Estimated by a model fitted to DFT

1. MoSi2(110)/Tl2O(0001) junction: ML-estimated r²SCAN+rVV10 (remark: this method failed a lab check: work of separation) work of separation 0.96 J/m^2
2. Pm-3m CoGa(111) on F-43m ZnSe(111)A: ML-estimated r²SCAN+rVV10 (remark: this method failed a lab check: work of separation) work of separation 1.95 J/m^2
3. WN(0001)/V3Sb(110) junction: ML-estimated r²SCAN+rVV10 work of separation 7.03 J/m^2
4. Rh(110)/trigonal La2O3(0001) junction: ML-estimated r²SCAN+rVV10 (remark: this method failed a lab check: work of separation) work of separation 1.51 J/m^2
5. CsPbCl3(100)/Bi2In4S9(100) junction: ML-estimated r²SCAN+rVV10 work of separation 0.27 J/m^2
6. C2/m Al2O3(100) on Pnma SnSe(100): ML-estimated r²SCAN+rVV10 work of separation 0.33 J/m^2
7. AlB2-type YSi2(10-10)/ZnTe(110) junction: ML-estimated r²SCAN+rVV10 (remark: this method failed a lab check: work of separation) work of separation 0.46 J/m^2
8. hexagonal Co(0001)/TaGe2(0001) junction: ML-estimated r²SCAN+rVV10 work of separation 3.79 J/m^2
9. Pnnm CuSe2(101) on Pa-3 PdAs2(100): ML-estimated r²SCAN+rVV10 work of separation 0.9 J/m^2
10. Fm-3m ScB12(111) on Pm-3m SrMnO3(111): ML-estimated r²SCAN+rVV10 (remark: this method failed a lab check: work of separation) work of separation 3.35 J/m^2
11. P63/mmc BN(0001) on Pnnm RuSb2(010): ML-estimated r²SCAN+rVV10 work of separation 0.35 J/m^2
12. P63/mmc Ru(0001) on P-3m1 Ba5Ta4O15(0001): ML-estimated r²SCAN+rVV10 (remark: this method failed a lab check: work of separation) work of separation 0.57 J/m^2
13. Be(0001)/SrN2O6(110) junction: ML-estimated r²SCAN+rVV10 (remark: this method failed a lab check: work of separation) work of separation 1.29 J/m^2
14. Pmmn Cu3Al(100) on Fm-3m CdF2(111): ML-estimated r²SCAN+rVV10 (remark: this method failed a lab check: work of separation) work of separation 0.9 J/m^2
15. In(001)/Ti2O(01-11) junction: ML-estimated r²SCAN+rVV10 work of separation 1.95 J/m^2
16. NaErS2(10-14)/Cu3NbSe4(110) junction: ML-estimated r²SCAN+rVV10 work of separation 0.69 J/m^2
17. ThGe(100)/Bi2GeTe4(0001) junction: ML-estimated r²SCAN+rVV10 (remark: this method failed a lab check: work of separation) work of separation 0.81 J/m^2
18. Fddd RuAl2(001) on Pnma BaCu2S2(001): ML-estimated r²SCAN+rVV10 work of separation 2.24 J/m^2
19. Ta2AlC(0001)/KCl(100) junction: ML-estimated r²SCAN+rVV10 (remark: this method failed a lab check: work of separation) work of separation 0.39 J/m^2
20. P4/mmm FePt(001) on P-3m1 Ag2BaS2(0001): ML-estimated r²SCAN+rVV10 (remark: this method failed a lab check: work of separation) work of separation 1.8 J/m^2
21. Cmcm ZrGe2(001) on Cmcm La3TaO7(100): ML-estimated r²SCAN+rVV10 (remark: this method failed a lab check: work of separation) work of separation 1.63 J/m^2
22. Fm-3m Rh(110) on P42/mnm CrO2(100): ML-estimated r²SCAN+rVV10 work of separation 2.24 J/m^2
23. Im-3m K(111) on P-4m2 Si3Ge(110) [diamond structure (100)]: ML-estimated r²SCAN+rVV10 (remark: this method failed a lab check: work of separation) work of separation 1.53 J/m^2
24. I-4 ZnGa2Te4(001) on Pnma GeS(100): ML-estimated r²SCAN+rVV10 work of separation 0.41 J/m^2